Machine-learning estimates, not calculations

Within ML-estimated r2SCAN+rVV10, R-3m CaCN2 (01-12) with an I4/mmm TiAl3 (001) overlayer (remark: this method failed a lab check: work of separation) is found to have a work of separation of 0.85 J m-2.
Fm-3m ScSe (100) with a Pm-3m ZrRh3 (100) overlayer was studied in ML-estimated r2SCAN+rVV10, where its work of separation equals 2.99 J m-2.
Within ML-estimated r2SCAN+rVV10, F-43m BP (110) with a Fm-3m Co2FeAl (110) overlayer (remark: this method failed a lab check: work of separation) is found to have a work of separation of 2.89 J m-2.
Within ML-estimated r2SCAN+rVV10, a Ce (111) coating on TiSi2 (001) (C49 type) (remark: this method has passed no lab check, and failed one on pairs that react) is found to have a work of separation of 2.73 J m-2.
Within ML-estimated r2SCAN+rVV10, Fm-3m Ag (100) with a P6/mmm La10Si8O3 (10-10) overlayer is found to have a work of separation of 1.77 J m-2.
Within ML-estimated r2SCAN+rVV10, C2/m Gd3BiO3 (100) with a Fm-3m Ir (100) overlayer (remark: this method failed a lab check: work of separation) is found to have a work of separation of 3.28 J m-2.
Within ML-estimated r2SCAN+rVV10, P4_2/mnm Ti2N (110) with a Pm-3m ZrRu (100) overlayer is found to have a work of separation of 4.82 J m-2.
a Rh (111) coating on tugarinovite-type MoO2 (010) was studied in ML-estimated r2SCAN+rVV10 (remark: this method has passed no lab check, and failed one on pairs that react), where its work of separation equals 1.96 J m-2.